None of the values below was calculated or measured; each is a machine-learned estimate of what the named method would yield. Some random noise has been added.

Turning to an interface holding 7.4 atoms of S per square nanometre between Na(110) and TiO2-terminated cubic perovskite-type SrTiO₃(001) (remark: this method failed a lab check: a work of adhesion's change between two substrates), the estimated r2SCAN+rVV10 interfacial work of separation amounts to about 1.0 J m⁻².
Within estimated r²SCAN, the relaxed adhesion energy (work per area to split the interface, minimized over which surface keeps the impurity) for a film of In(101) on rock salt-type LiF(110) with 1/2 ML of Si at the interface (remark: not checked against measurements) comes to 0.5 J m⁻².
Estimated r²SCAN | Sn(100) deposited over a sheet density of 1.2e15 Zr atoms per cm² on B-terminated aluminium diboride-type ScB₂(0001) (remark: not checked against measurements) | impurity-modified work of separation | 2.7 J m⁻²
The estimated r2SCAN+rVV10 functional places the relaxed separation work (lower of the values for leaving the impurity on the film or on the substrate) for the interface between Tl(0001) and rhombohedral MoB2-type MoB₂(011̄2) containing 1.50 ML of F (remark: this method has passed no lab check, and failed one on pairs that react) at about 1.1 J m⁻².
Estimated r2SCAN+rVV10 puts the relaxed work of separation (cost per unit area of detaching the film, with the impurity on the more favourable face) for the Mo(110)-on-Hf-terminated orthorhombic perovskite-type SrHfO₃(101) interface carrying 1.4e15 H atoms per square centimetre (remark: this method failed a lab check: a work of adhesion's change between two substrates) at 0.55 J m⁻².
With the estimated r2SCAN+rVV10 functional, the separation energy per unit area (after relaxation, impurity kept on the side that minimizes the energy) for Ti-terminated Mn5Si3-type Ti₅Si₃(0001) covered first with H impurities at 2.8e14 cm⁻² and then with Cr(110) (remark: this method has passed no lab check, and failed one on pairs that react) works out to 2.6 J m⁻².
